crystal & space group & case & method & remark & result \\
\hline
Rb$_2$Ga$_2$B$_2$As$_4$O$_{16}$(OH)$_2$ & P1 & - & ML-DFT (r2SCAN) & - & formation energy per atom -1.79 eV/atom \\
La$_3$Ir$_2$Ge$_7$ (lanthanum iridium germanide) & Cmmm & - & ML-DFT (r2SCAN) & - & estimated E$_{gap}$ 0.00 eV \\
Y$_3$C$_2$ (yttrium carbide) & P321 & - & ML-DFT (r2SCAN) & - & formation energy per atom -0.37 eV/atom \\
Tl2Mo4O9 & P-3c1 & - & ML-hybrid DFT (HSE06) & - & estimated E$_{gap}$ 1.70 eV \\
MnSb contact to diamond(001) & - & - & ML-DFT (r2SCAN) & - & interface energy E$_{int}$ 4.66 J/m^2 \\
Sr$_8$HfZr$_7$Sc$_8$N$_{24}$ & C2/m & - & ML-r2SCANh & - & estimated E$_{gap}$ 1.26 eV \\
Co$_4$O(SO$_3$)$_3$ & P-1 & - & ML-DFT (r2SCAN) & - & m$_e$* 21.5 m₀ \\
K4W2OCl10 & I4/mmm & - & ML-r2SCAN+U & - & formation energy per atom -1.74 eV/atom \\
AlAsP (P fraction 0.5625)/ZnS$_{0.625}$Se$_{0.1875}$Te$_{0.1875}$ heterojunction grown on GaAs(001) & - & - & ML-HSE06 with spin–orbit coupling & this method failed a lab check & E$_v$(AlAs$_{0.4375}$P$_{0.5625}$) - E$_v$(ZnS$_{0.625}$Se$_{0.1875}$Te$_{0.1875}$) 0.12 eV \\
cobalt diphosphide & P2$_1$/c & oxygen on the phosphorus site, growth conditions giving the lowest defect formation energy & ML-r2SCAN with HSE06 band edges & further charges may be stable & midgap formation energy 1.84 eV \\
CuCd$_3$InS$_5$ (copper cadmium indium sulfide) & C2 & - & ML-DFT (r2SCAN) & - & K$_0$ 65 GPa \\
Na$_8$Li$_8$CaZn$_7$O$_{16}$ & C2/m & - & ML-hybrid DFT (HSE06) & - & estimated E$_{gap}$ 3.72 eV \\